Machine-learning estimates, not calculations

When barium on the zirconium site next to a chlorine atom at an interstitial site in monoclinic ZrO2 is calculated with ML-estimated HSE06 (remark: shallow levels aren't counted), the thermodynamic charge transition level (+3/+2) from the valence band is 0.22 eV.